Neural-network predictions for real and hypothetical materials (not calculations)

Calculations on amorphous sodium-arsenic-tellurium-selenium (36 at.% Na, 33 at.% As, 11 at.% Te and 20 at.% Se) with ML-r2SCAN+rVV10 (remark: a learned potential made the glass) yield a material density of 4.38 g cm⁻³.

With ML-r2SCAN+rVV10, we obtain for amorphous Ga67Cu20Zr13 oxide (remark: a learned potential made the glass) a material density of 5.29 g cm⁻³.

Calculations on amorphous Co83B17 oxide with ML-r2SCAN+rVV10 (remark: a learned potential made the glass) yield a material density of 4.99 g cm⁻³.

With ML-r2SCAN+rVV10, we obtain for amorphous As45Ga55 (remark: a learned potential made the glass) a material density of 5.32 g cm⁻³.

Calculations on amorphous Zn83Ga12As5 oxide with ML-r2SCAN+rVV10 (remark: a learned potential made the glass) yield a material density of 5.41 g cm⁻³.

Calculations on amorphous In13Te81Se6 with ML-r2SCAN+rVV10 (remark: a learned potential made the glass) yield a material density of 5.75 g cm⁻³.

Calculations on amorphous S80Zr20 oxynitride with 65% N with ML-r2SCAN+rVV10 (remark: a learned potential made the glass) yield a material density of 3.55 g cm⁻³.

With ML-r2SCAN+rVV10, we obtain for a-Si15W8Zr7.7O69.3 (remark: a learned potential made the glass) a material density of 3.92 g cm⁻³.

With ML-r2SCAN+rVV10, we obtain for amorphous Zn52Ga24Ge24 oxide (remark: a learned potential made the glass) a material density of 5.11 g cm⁻³.

Calculations on amorphous Sn47In30Ir23 oxide with ML-r2SCAN+rVV10 (remark: a learned potential made the glass) yield a material density of 7.00 g cm⁻³.

With ML-r2SCAN+rVV10, we obtain for a-Ge16.7Zr6.9Ti6.2Nb3O67.2 (remark: a learned potential made the glass) a material density of 4.27 g cm⁻³.

With ML-r2SCAN+rVV10, we obtain for amorphous Ti0.42Y0.32Al0.26O1.71 (remark: a learned potential made the glass) a material density of 4.24 g cm⁻³.

Calculations on amorphous germanium-silicon-arsenic (12 at.% Ge, 50 at.% Si and 38 at.% As) with ML-r2SCAN+rVV10 (remark: a learned potential made the glass) yield a material density of 4.01 g cm⁻³.

With ML-r2SCAN+rVV10, we obtain for amorphous Ga10Se90 (remark: a learned potential made the glass) a material density of 4.31 g cm⁻³.

Calculations on amorphous Nb37Fe35Al28 oxide with ML-r2SCAN+rVV10 (remark: a learned potential made the glass) yield a material density of 4.40 g cm⁻³.

Calculations on cobalt-niobium-iron metallic glass (71 at.% Co, 22 at.% Nb and 7 at.% Fe) with ML-r²SCAN (remark: a learned potential made the glass) yield a material density of 8.85 g cm⁻³.